ML-r2SCAN gives the (211) surface of Mo2CrSi2 [P4/mbm] a workfunction of 4.6 eV.
ML-r2SCAN predicts that the (311) surface of Sc-Pd-Ni compound ScPd2Ni [Fm-3m] has a workfunction of 3.9 eV.
ML-r2SCAN predicts that the (3-1-27) surface of Ru-Rh compound RuRh5 [R3] has a workfunction of 5.0 eV.
ML-r2SCAN+rVV10 gives the (11-20) surface of Cu2Sn6Sb4Te3C3 [R3m] a workfunction of 4.6 eV.
ML-r2SCAN gives the (10-13) surface of Hf2TiO [P63/mmc] a workfunction of 3.8 eV.
ML-r2SCAN gives the (010) surface of yttrium niobium molybdenum nitride (YNb2Mo10N11) [Immm] a workfunction of 3.4 eV.
ML-r2SCAN+rVV10 predicts that the (11-22) surface of As3Bi4 [P312] has a workfunction of 4.2 eV.
ML-r2SCAN gives the (021) surface of Ba2Ir2In [C2/c] a workfunction of 2.6 eV.